Estimated by a model fitted to DFT

SnO, W atom at an interstitial site in the +2 charge state, tetragonal / surrogate r2SCAN / diffusion barrier 1.2 eV
orthorhombic NiSi, Si-site O with an adjacent Si vacancy / estimated r2SCAN / energy barrier for diffusion (excluding formation) 1.45 eV